ML estimates (not calculations).

At the ML model of a learned potential level, amorphous Si75Al20Ta5 oxide shows a density of 2.51 g/cm³.

According to an ML model of a learned potential, amorphous Si86Ti7Al7 oxide has a density of 2.21 g/cm³.